| formula | space group | method | Young's modulus [GPa] |
|---|---|---|---|
| Ga2AlS4 | R-3m, no. 166 | ML-r²SCAN+rVV10 | 55 |